## SrZr2O5 (space group Pnma)
ML-r2SCANh results
high-frequency dielectric constant ε<sub>∞</sub>: 3.80

## potassium diselenide (K<sub>2</sub>Se<sub>2</sub>) (space group #189)
ML-r2SCAN and r2SCAN+rVV10 results
high-frequency dielectric constant ε<sub>∞</sub>: 3.44

## Rb2AgSb (space group Cmcm)
ML-HSE results
high-frequency dielectric constant ε<sub>∞</sub>: 6.02

## SiSnPb<sub>2</sub>S<sub>6</sub> (space group #205)
ML-r2SCAN and r2SCAN+rVV10 results
high-frequency dielectric constant ε<sub>∞</sub>: 8.1

## GaLi<sub>3</sub>K<sub>2</sub>O<sub>4</sub> (space group #14)
ML-r2SCAN+U and HSE06 results
high-frequency dielectric constant ε<sub>∞</sub>: 2.76

## potassium chromate (K<sub>2</sub>CrO<sub>4</sub>) (space group #155)
ML-r²SCAN results
high-frequency dielectric constant ε<sub>∞</sub>: 2.65

## VO<sub>5</sub>Ta (space group #85)
ML-HSE results
high-frequency dielectric constant ε<sub>∞</sub>: 4.53

## WVYLiO<sub>6</sub> (space group #4)
ML-r²SCAN results
high-frequency dielectric constant ε<sub>∞</sub>: 6.30